Estimated by a model fitted to DFT

According to ML-estimated r2SCAN+rVV10, CrB-type TaB (010)/cubic MgAu (100) has a separation work of 4.1 J m⁻².